Machine-learning estimates, not calculations

According to ML-r2SCAN, vacancy-mediated As diffusion in MgO in Fm-3m (rock-salt, on O's site, paired with a vacancy of O, charge +1) has a migration barrier of 3.35 eV.